# Neural-network predictions for real and hypothetical materials

ML-HSE06 + spin-orbit coupling predicts that In₀.₁₈₇₅Ga₀.₈₁₂₅As₀.₆₈₇₅Sb₀.₃₁₂₅/Hg₀.₅Zn₀.₃₇₅Cd₀.₁₂₅Se grown on GaSb(110) (remark: this method failed a lab check) has a valence band lineup (In₀.₁₈₇₅Ga₀.₈₁₂₅As₀.₆₈₇₅Sb₀.₃₁₂₅ measured from Hg₀.₅Zn₀.₃₇₅Cd₀.₁₂₅Se) of 0.78 eV.

ML-HSE06 + spin-orbit coupling gives GaAs/GaP0.5Sb0.5 on InAs0.75P0.25(001) (remark: this method failed a lab check) a valence band lineup (GaAs measured from GaP₀.₅Sb₀.₅) of -0.07 eV.

ML-HSE06 + spin-orbit coupling predicts that In₀.₀₆₂₅Al₀.₆₂₅Ga₀.₃₁₂₅N/InₓGa₁₋ₓN (x = 0.125) grown on GaN(0001) (remark: this method failed a lab check) has a valence band lineup (In₀.₀₆₂₅Al₀.₆₂₅Ga₀.₃₁₂₅N measured from In₀.₁₂₅Ga₀.₈₇₅N) of -0.51 eV.

ML-HSE06 + spin-orbit coupling gives CdS₁₋ₓSeₓ (x = 0.375)/In₀.₈₁₂₅Ga₀.₁₈₇₅As₀.₁₂₅P₀.₈₇₅ grown on AlAs₀.₄₃₇₅Sb₀.₅₆₂₅(110) (remark: this method failed a lab check) a valence band lineup (CdS₀.₆₂₅Se₀.₃₇₅ measured from In₀.₈₁₂₅Ga₀.₁₈₇₅As₀.₁₂₅P₀.₈₇₅) of -0.82 eV.

ML-HSE06 + spin-orbit coupling predicts that GaP/Zn₀.₅₆₂₅Cd₀.₄₃₇₅S₀.₅₆₂₅Te₀.₄₃₇₅ grown on InAs₀.₁₈₇₅P₀.₈₁₂₅(001) (remark: this method failed a lab check) has a valence band lineup (GaP measured from Zn₀.₅₆₂₅Cd₀.₄₃₇₅S₀.₅₆₂₅Te₀.₄₃₇₅) of 0.41 eV.

ML-HSE06 + spin-orbit coupling predicts that In₀.₈₇₅Ga₀.₁₂₅As₀.₃₇₅P₀.₆₂₅/Si₁₋ₓGeₓ (x = 0.21875) grown on In₀.₅Al₀.₅As(001) (remark: this method failed a lab check) has a valence band lineup (In₀.₈₇₅Ga₀.₁₂₅As₀.₃₇₅P₀.₆₂₅ measured from Si₀.₇₈₁₂₅Ge₀.₂₁₈₇₅) of -0.36 eV.

ML-HSE06 + spin-orbit coupling predicts that MgₓZn₁₋ₓO (x = 0.25)/InₓAl₁₋ₓN (x = 0.0625) grown on Mg₀.₃₁₂₅Zn₀.₆₈₇₅O(10−10) (remark: this method failed a lab check) has a valence band lineup (Mg₀.₂₅Zn₀.₇₅O measured from In₀.₀₆₂₅Al₀.₉₃₇₅N) of 0.34 eV.

ML-HSE06 + spin-orbit coupling predicts that AlAs0.9375Sb0.0625/Si0.9375Sn0.0625 on Si(001) (remark: this method failed a lab check) has a valence band lineup (AlAs₀.₉₃₇₅Sb₀.₀₆₂₅ measured from Si₀.₉₃₇₅Sn₀.₀₆₂₅) of -0.17 eV.

ML-HSE06 + spin-orbit coupling gives GaSb/Ge on ZnSe(001) (remark: this method failed a lab check) a valence band lineup (GaSb measured from Ge) of 0.46 eV.

ML-HSE06 + spin-orbit coupling gives ZnS₁₋ₓSeₓ (x = 0.625)/AlAs₁₋ₓPₓ (x = 0.5) grown on GaAs(001) (remark: this method failed a lab check) a valence band lineup (ZnS₀.₃₇₅Se₀.₆₂₅ measured from AlAs₀.₅P₀.₅) of -0.41 eV.

ML-HSE06 + spin-orbit coupling gives In₀.₆₈₇₅Ga₀.₃₁₂₅As₀.₅₆₂₅P₀.₄₃₇₅/In₀.₅₆₂₅Al₀.₀₆₂₅Ga₀.₃₇₅P grown on GaAs(110) (remark: this method failed a lab check) a valence band lineup (In₀.₆₈₇₅Ga₀.₃₁₂₅As₀.₅₆₂₅P₀.₄₃₇₅ measured from In₀.₅₆₂₅Al₀.₀₆₂₅Ga₀.₃₇₅P) of 0.50 eV.

ML-HSE06 + spin-orbit coupling gives In₀.₀₆₂₅Ga₀.₉₃₇₅As₀.₈₇₅P₀.₁₂₅/GaAs₁₋ₓSbₓ (x = 0.1875) grown on GaAs(001) (remark: this method failed a lab check) a valence band lineup (In₀.₀₆₂₅Ga₀.₉₃₇₅As₀.₈₇₅P₀.₁₂₅ measured from GaAs₀.₈₁₂₅Sb₀.₁₈₇₅) of -0.33 eV.

ML-HSE06 + spin-orbit coupling gives Al0.25Ga0.75As0.9375P0.0625/AlAs on GaAs0.125P0.875(110) (remark: this method failed a lab check) a valence band lineup (Al₀.₂₅Ga₀.₇₅As₀.₉₃₇₅P₀.₀₆₂₅ measured from AlAs) of 0.42 eV.

ML-HSE06 + spin-orbit coupling predicts that InₓGa₁₋ₓSb (x = 0.4375)/InₓAl₁₋ₓSb (x = 0.25) grown on InAs₀.₈₁₂₅P₀.₁₈₇₅(110) (remark: this method failed a lab check) has a valence band lineup (In₀.₄₃₇₅Ga₀.₅₆₂₅Sb measured from In₀.₂₅Al₀.₇₅Sb) of 0.38 eV.

ML-HSE06 + spin-orbit coupling predicts that InSb/CdSe0.3125Te0.6875 on CdTe(001) (remark: this method failed a lab check) has a valence band lineup (InSb measured from CdSe₀.₃₁₂₅Te₀.₆₈₇₅) of 0.77 eV.

ML-HSE06 + spin-orbit coupling predicts that In₀.₅Ga₀.₅As₀.₄₃₇₅Sb₀.₅₆₂₅/In₀.₁₈₇₅Al₀.₆₈₇₅Ga₀.₁₂₅As₀.₁₂₅Sb₀.₈₇₅ grown on In₀.₃₇₅Al₀.₆₂₅As(001) (remark: this method failed a lab check) has a valence band lineup (In₀.₅Ga₀.₅As₀.₄₃₇₅Sb₀.₅₆₂₅ measured from In₀.₁₈₇₅Al₀.₆₈₇₅Ga₀.₁₂₅As₀.₁₂₅Sb₀.₈₇₅) of 0.09 eV.

ML-HSE06 + spin-orbit coupling gives Zn0.25Cd0.75Se/MgS0.625Te0.375 on Zn0.5Cd0.3125Mg0.1875Te(001) (remark: this method failed a lab check) a valence band lineup (Zn₀.₂₅Cd₀.₇₅Se measured from MgS₀.₆₂₅Te₀.₃₇₅) of 0.14 eV.

ML-HSE06 + spin-orbit coupling gives InₓGa₁₋ₓAs (x = 0.5625)/AlP₁₋ₓSbₓ (x = 0.625) grown on In₀.₂₅Ga₀.₇₅As(110) (remark: this method failed a lab check) a valence band lineup (In₀.₅₆₂₅Ga₀.₄₃₇₅As measured from AlP₀.₃₇₅Sb₀.₆₂₅) of -0.02 eV.

ML-HSE06 + spin-orbit coupling gives In0.5625Ga0.4375As/In0.1875Al0.75Ga0.0625As on GaAs(001) (remark: this method failed a lab check) a valence band lineup (In₀.₅₆₂₅Ga₀.₄₃₇₅As measured from In₀.₁₈₇₅Al₀.₇₅Ga₀.₀₆₂₅As) of 0.54 eV.

ML-HSE06 + spin-orbit coupling predicts that Ge/InₓAl₁₋ₓAs (x = 0.6875) grown on In₀.₂₅Al₀.₇₅As(001) (remark: this method failed a lab check) has a valence band lineup (Ge measured from In₀.₆₈₇₅Al₀.₃₁₂₅As) of 0.63 eV.

ML-HSE06 + spin-orbit coupling gives GaAs₁₋ₓSbₓ (x = 0.875)/In₀.₂₅Al₀.₇₅As₀.₂₅Sb₀.₇₅ grown on InP(001) (remark: this method failed a lab check) a valence band lineup (GaAs₀.₁₂₅Sb₀.₈₇₅ measured from In₀.₂₅Al₀.₇₅As₀.₂₅Sb₀.₇₅) of 0.35 eV.

ML-HSE06 + spin-orbit coupling predicts that AlₓGa₁₋ₓAs (x = 0.25)/MgS grown on Ge(110) (remark: this method failed a lab check) has a valence band lineup (Al₀.₂₅Ga₀.₇₅As measured from MgS) of 2.50 eV.

ML-HSE06 + spin-orbit coupling predicts that GaP₁₋ₓSbₓ (x = 0.4375)/In₀.₈₇₅Ga₀.₁₂₅As₀.₃₇₅P₀.₆₂₅ grown on GaP(001) (remark: this method failed a lab check) has a valence band lineup (GaP₀.₅₆₂₅Sb₀.₄₃₇₅ measured from In₀.₈₇₅Ga₀.₁₂₅As₀.₃₇₅P₀.₆₂₅) of 0.43 eV.

ML-HSE06 + spin-orbit coupling gives MgS0.1875Se0.8125/Ge on GaAs0.375Sb0.625(001) (remark: this method failed a lab check) a valence band lineup (MgS₀.₁₈₇₅Se₀.₈₁₂₅ measured from Ge) of -2.32 eV.